BiCuTiYbSb₂ (P1̄, triclinic) by ML-r²SCAN → plasma frequency 2.05 eV
Hf₄SiAs (P4/mcc, tetragonal) by ML-r²SCAN → plasma frequency 3.49 eV
AlAuPtTi (F4̄3m, cubic) by ML-r²SCAN → plasma frequency 4.53 eV
Ti₆Na₂B₁₃ (P3m1, trigonal) by ML-r²SCAN → plasma energy in r2SCAN 3.10 eV
Zn₄Pd₄Ca₃ (Immm, orthorhombic) by ML-r²SCAN → plasma frequency 4.49 eV
Sn₃Co₂Eu (Cmcm, orthorhombic) by ML-r²SCAN → plasma frequency 2.07 eV
Tl₅Pd₃Na (P6/mmm, hexagonal) by ML-r²SCAN → plasma frequency 4.31 eV
GaCr₇Sc₄SbC₅N₂ (C2/m, monoclinic) by ML-r²SCAN → plasma frequency 1.58 eV